Output of a DFT surrogate (not first-principles results)

1. Au(110)/ML HfS2: ML-r2SCAN+rVV10 Wad (unrelaxed) 0.72 J m⁻²
2. Sb(0001)/ML SnO: ML-r2SCAN+rVV10 Wad (unrelaxed) 0.24 J m⁻²
3. VN(100)/ML PbI2: ML-r2SCAN+rVV10 Wad (unrelaxed) 0.29 J m⁻²
4. IrTe2/ML WSSe (Se side down): ML-r2SCAN+rVV10 Wad (unrelaxed) 0.31 J m⁻²
5. TiN(100)/ML ZrSe2: ML-r2SCAN+rVV10 Wad (unrelaxed) 1.00 J m⁻²
6. Ru(10-10)/ML MoSSe (Se side down): ML-r2SCAN+rVV10 Wad (unrelaxed) 1.50 J m⁻²
7. monolayer antimonene on Ti(0001): ML-r2SCAN+rVV10 Wad (unrelaxed) 2.21 J m⁻²
8. As(01-12)/ML GeS: ML-r2SCAN+rVV10 Wad (unrelaxed) 0.40 J m⁻²
9. VS2/ML InSe: ML-r2SCAN+rVV10 Wad (unrelaxed) 0.25 J m⁻²
10. Td-MoTe2/ML SnS: ML-r2SCAN+rVV10 Wad (unrelaxed) 0.33 J m⁻²
11. Ag(100)/ML WSe2: ML-r2SCAN+rVV10 Wad (unrelaxed) 0.68 J m⁻²
12. RhTe2/ML Bi2Te3: ML-r2SCAN+rVV10 Wad (unrelaxed) 0.32 J m⁻²
13. NiAl(110)/ML ZrS2: ML-r2SCAN+rVV10 Wad (unrelaxed) 0.89 J m⁻²
14. VS2/ML PtSe2: ML-r2SCAN+rVV10 Wad (unrelaxed) 0.31 J m⁻²
15. TiN(100)/ML PbI2: ML-r2SCAN+rVV10 Wad (unrelaxed) 0.40 J m⁻²
16. monolayer PdSe2 on Ir(111): ML-r2SCAN+rVV10 Wad (unrelaxed) 2.70 J m⁻²
17. Ni(100)/ML InSe: ML-r2SCAN+rVV10 Wad (unrelaxed) 1.88 J m⁻²
18. monolayer PtSe2 on Sc(10-10): ML-r2SCAN+rVV10 Wad (unrelaxed) 5.25 J m⁻²
19. Pd(110)/ML SnSe2: ML-r2SCAN+rVV10 Wad (unrelaxed) 2.33 J m⁻²
20. 1T-TaSe2/ML TiS3: ML-r2SCAN+rVV10 Wad (unrelaxed) 0.30 J m⁻²
21. Tl(0001)/ML ZrSe2: ML-r2SCAN+rVV10 Wad (unrelaxed) 0.62 J m⁻²
22. monolayer α-In2Se3 (tetrahedral In down) on NiAl(110): ML-r2SCAN+rVV10 Wad (unrelaxed) 0.34 J m⁻²
23. Td-MoTe2/ML InSe: ML-r2SCAN+rVV10 Wad (unrelaxed) 0.23 J m⁻²
24. Bi(01-12)/ML WS2: ML-r2SCAN+rVV10 Wad (unrelaxed) 0.34 J m⁻²
25. monolayer WSSe (S side down) on Mo(110): ML-r2SCAN+rVV10 Wad (unrelaxed) 1.61 J m⁻²
26. TiSe2/ML GaTe: ML-r2SCAN+rVV10 Wad (unrelaxed) 0.25 J m⁻²
27. Pd(100)/ML GaSe: ML-r2SCAN+rVV10 Wad (unrelaxed) 1.25 J m⁻²
28. NiTe2/ML MoSe2: ML-r2SCAN+rVV10 Wad (unrelaxed) 0.30 J m⁻²
29. TaN(100)/ML Bi2Te3: ML-r2SCAN+rVV10 Wad (unrelaxed) 1.54 J m⁻²
30. ZrC(100)/ML MoSSe (S side down): ML-r2SCAN+rVV10 Wad (unrelaxed) 0.64 J m⁻²
31. Sn(101)/ML WSSe (Se side down): ML-r2SCAN+rVV10 Wad (unrelaxed) 0.36 J m⁻²
32. monolayer α-In2Se3 (tetrahedral In down) on Ti3C2Cl2: ML-r2SCAN+rVV10 Wad (unrelaxed) 0.22 J m⁻²